Estimates, from a fitted model

ML-estimated volume per atom [Å³]:
YOs2P2 (I4/mmm) = 15.6
NaCrBrO3 = 17.6
C1.88Zr0.12H4O3N5 = 10.3
Cs2ZnAgC5O5N5 (Pmn21) = 17.7
Sr3InSe4I = 30
KMo6Se8 = 22
Cs2Te3Mo3O16 (C2) = 16.1
SrVAs2O8 = 13.3
La4I3Se3N = 31
La2O5Zr = 15.6
LiAlW2O8 = 10.6
Ba4Ga2CuC2F8 = 17.6
Nd2TiMnO6 = 12.4
Ho2CuGe4Se12 = 25
AlCo7 = 11.5
Mg0.15Cd0.85Se = 28
SrMo2P2O12 (P21/c) = 13.1
FeY3O (Pm-3m) = 21
GdPt2Si2C = 15.6
C8H8Co3Ag2O16 (P-1) = 12.2
As7Fe12Sm2 = 14.3
Li4TiS4O13 = 12.3
Mg3SiSO7 = 11.7
Rb2.55Cs0.45PrCl6 = 36
Cs0.9Rb0.1SbS2 = 32
CsFeGaF6 (P321) = 15.7
Se2B6P3H3ClO2 = 16.1
Cu4Sb5S9.9Se0.1 = 21
As2O5Cl11 = 24
K3Cr2N2O6F7 = 14.1
Ba2CaTeSe6 = 30
Cu2AsBrO4 = 14.7